{"compound": "barium tantalum chromium oxide (Ba4Ta2CrO12)", "space_group": "R3m", "method": "ML-r²SCAN", "static dielectric constant ε0": 38.7}
{"compound": "orthorhombic CaNbO3", "method": "ML-r2SCAN+rVV10, from the Fermi surface", "mean plasma frequency [eV]": 4.11}
{"compound": "thorium zirconium oxide (Th2ZrO6)", "space_group": "P-3m1", "system": "(01-11) face", "method": "ML-r²SCAN", "E_ads(H) from r2SCAN [eV]": 1.14}
{"compound": "InSi12N4H10Br2", "space_group": "P-1", "method": "ML-r2SCAN+rVV10", "estimated band gap [eV]": 1.35}
{"compound": "SiO2 covered by TiSi", "method": "ML-r²SCAN", "remark": "a learned potential made the glass", "W_sep (unrelaxed) [J/m2]": 1.20}
{"compound": "bismuth magnesium tungsten oxide (Bi3MgW2O9)", "space_group": "Pnma", "method": "ML-HSE", "electronic dielectric constant": 7.25}
{"compound": "ZnBe3Se3S", "space_group": "Pmn21", "system": "S vacancy (VS)", "method": "ML-DD-RSH-CAM", "remark": "further charges may be stable", "(0/+) CTL above the VBM [eV]": 1.90}
{"compound": "CsKSnPbO5", "space_group": "C2/m", "method": "ML-r2SCAN0", "estimated band gap [eV]": 4.00}
{"compound": "amorphous Si65Al29Mg6 oxide", "method": "an ML model of a learned potential", "dens. [g/cm³]": 2.36}
{"compound": "Si6H16Cl4Se2Sr", "space_group": "P21/c", "method": "ML-r2SCAN+rVV10", "electron effective mass m* [m0]": 1.50}
{"compound": "PbWO4(101) with an Ir(111) overlayer", "method": "ML-r2SCAN+rVV10", "remark": "this method failed a lab check", "work of separation [J/m2]": 0.74}
{"compound": "melt-quenched amorphous titanium magnesium oxynitride (Ti0.72Mg0.28O0.688N0.688)", "method": "ML-r2SCAN with HSE06's shift", "remark": "a learned potential made the glass; this method failed a lab check", "estimated optical band gap (Tauc) [eV]": 3.03}